crystal & symmetry & method & fraction of incident sunlight absorbed by an opaque specimen [%] \\
\hline
YAl3Ge3 & R-3 & ML-r²SCAN & 54.1 \\
TaNiPd$_{10}$RuPb & I-43m, cubic & ML-r²SCAN & 35.9 \\
Ba$_2$PdAu & P4mm, tetragonal & ML-r²SCAN & 53.8 \\
Fe$_6$Mn$_5$Mo & Immm, orthorhombic & ML-r²SCAN & 38.4 \\
GeRu$_3$ & Fm-3m, cubic & ML-r²SCAN & 32.0 \\
TbNiPdAl & R3m & ML-r²SCAN & 36.8 \\
Fe3Ag3Zn2 & Pm & ML-r²SCAN & 32.3 \\
ordered Hf$_{0.75}$Ti$_{0.25}$Ge & Pm, monoclinic & ML-r²SCAN & 45.3 \\
Hf$_7$Ir$_2$Te$_2$ & Imm2, orthorhombic & ML-r²SCAN & 47.2 \\
Ca$_2$Mg$_{12}$Sc$_4$Ga$_5$Pd & Pmmn, orthorhombic & ML-r²SCAN & 37.5 \\
Ni$_{20}$S$_3$B$_6$ & Fm-3m, cubic & ML-r²SCAN & 41.1 \\
Au$_2$ZrPt & P4/mmm, tetragonal & ML-r²SCAN & 43.8 \\
Sc$_6$In$_6$GaCuRh$_4$ & Pmmm, orthorhombic & ML-r²SCAN & 44.2 \\
Zr$_3$Cu$_5$ & P4/mmm, tetragonal & ML-r²SCAN & 42.3 \\
TaPd$_4$In & C2/m, monoclinic & ML-r²SCAN & 42.2 \\
MgAuCu11 & C2/m & ML-r²SCAN & 20.6 \\